ML estimates for known or invented materials (not first-principles results).

Calculations on an isolated S solute atom in copper (space group Fm-3m, No. 225) with ML-r²SCAN yield a heat of solution from its element of 0.70 eV.

Calculations on MgGa<sub>2</sub>Hf<sub>2</sub>Se<sub>8</sub> (space group Pmmn, No. 59) with ML-r2SCAN+rVV10 yield an estimated band gap of 0.90 eV.

With ML-r2SCAN with HSE06's shift, we obtain for amorphous Ge31Si30Zr29Ta10 oxide (remark: a learned potential made the glass; this method failed a lab check) an estimated Tauc gap of 5.43 eV.

With ML-r²SCAN, we obtain for an YGa<sub>6</sub>/Ge (100) stack an interface energy of 0.22 J/m².

With ML-r²SCAN, we obtain for VNa2O2 (space group I4/mmm) a plasma frequency of 2.09 eV.

Calculations on Hf migration by the vacancy mechanism in Hf2Al (space group Pnma) (path: the easiest) with ML-r2SCAN on a learned potential's paths yield a migration barrier of 0.84 eV.

Calculations on Ti<sub>9</sub>C<sub>4</sub>O<sub>2</sub> (space group Fmmm, No. 69) with ML-HSE yield an estimated band gap of 0.00 eV.

With ML-r²SCAN, we obtain for the (100) facet of BaSrAlIn<sub>2</sub>Ga (space group C2/m, No. 12) an adsorption energy of CO by r2SCAN of -0.86 eV.

With ML-r²SCAN, we obtain for the (20-1) surface of HoGa2Sb3S9O3 (space group P21/c) (from the bulk band edges) (remark: 4f levels left out) an ionization energy of 6.51 eV.

With ML-r2SCAN+rVV10 with HSE06 band edges, we obtain for Co(0001) on ZrSiO4(100) (zircon structure) an electron barrier of 2.13 eV.

With ML-r2SCAN+rVV10, we obtain for a neutral sulfur vacancy in LiSbS<sub>2</sub> (space group C2/c, No. 15) (S-rich chemical potentials) a formation energy of 1.50 eV.

With ML-r²SCAN, we obtain for Ag2As2TeS3 (space group C2) a static dielectric constant of 13.7.

Calculations on Li3NbSn2S6 (space group C2) with ML-r²SCAN (remark: without LO-TO splitting) yield a highest zone-center phonon of 373 cm⁻¹.

Calculations on the (11-22) facet of ZnPt<sub>5</sub> (space group P6/mmm, No. 191) with ML-r²SCAN yield an adsorption energy of OH by r2SCAN of 0.20 eV.

With ML-r2SCAN+rVV10, we obtain for amorphous Ge36P15S40Te9 (remark: a learned potential made the glass) a formation energy of -0.09 eV/atom.

Calculations on β-Al1.25In0.25Ga0.5O3/β-Al0.25Ga1.75O3 on β-Al0.5Ga1.5O3(001) with an ML model of a dielectric-dependent hybrid with spin–orbit coupling (remark: this method failed a lab check) yield a hole barrier from the first layer into the second of -0.19 eV.